Estimates for ideal, clean interfaces

When trigonal SiTe$_{2}$(10$\bar{1}$0) on spinel MgSc$_{2}$S$_{4}$(110) is calculated with ML-predicted r2SCAN+rVV10 (remark: this method failed a lab check: work of separation), the work of separation is 0.37 J/m².
When cubic LiCl(100) on cubic Mg$_{3}$NF$_{3}$(100) is calculated with ML-predicted r2SCAN+rVV10, the work of separation is 0.53 J/m².